Machine-learning estimates, not calculations

| Compound | Theory | Remark | Ideal work of separation [J m⁻²] |
|---|---|---|---|
| V<sub>3</sub>Ge (111) (Pm-3n) covered by Zr<sub>2</sub>InN (0001) (P6<sub>3</sub>/mmc) | estimated r²SCAN+rVV10 | - | 4.1 |
| AgCuS (010) (Cmcm) covered by KTaO<sub>3</sub> (110) (Pm-3m) | estimated r²SCAN+rVV10 | - | 0.7 |
| Ti<sub>5</sub>Al<sub>2</sub>C<sub>3</sub> (0001) (R-3m) covered by MoO<sub>2</sub> (010) (P2<sub>1</sub>/c) | estimated r²SCAN+rVV10 | - | 4 |
| SnO (001) (P4/nmm) covered by NbIr (110) (P4/mmm) | estimated r²SCAN+rVV10 | this method failed a lab check: work of separation | 1.8 |
| Ni<sub>3</sub>Se<sub>2</sub> (10-11) (R32) covered by NiB (010) (Cmcm) | estimated r²SCAN+rVV10 | - | 1.9 |
| RbLaSe<sub>2</sub> (10-14) (R-3m) covered by MgF<sub>2</sub> (100) (P4<sub>2</sub>/mnm) | estimated r²SCAN+rVV10 | - | 0.6 |
| I4/mcm Zr2Ni(110) on Pm-3m SrMg(111) | estimated r²SCAN+rVV10 | - | 2.1 |
| Pnma SrRuO3(100) on P4/mbm Ta3B2(110) | estimated r²SCAN+rVV10 | - | 3.5 |
| film of Ir (111) on RuB<sub>2</sub> (210) (ruthenium diboride structure) | estimated r²SCAN+rVV10 | this method has passed no lab check, and failed one on pairs that react | 4.1 |
| Sr<sub>2</sub>ZnN<sub>2</sub> (001) (I4/mmm) covered by AlInP<sub>2</sub> (100) (P-4m2) [zincblende (110)] | estimated r²SCAN+rVV10 | - | 1 |
| PdCu<sub>3</sub> (100) (Pm-3m) covered by ThN (111) (Fm-3m) | estimated r²SCAN+rVV10 | - | 3.6 |
| Li<sub>3</sub>TaO<sub>4</sub> (001) (C2/c) covered by YPt<sub>3</sub> (100) (Pm-3m) | estimated r²SCAN+rVV10 | this method failed a lab check: work of separation | 1.5 |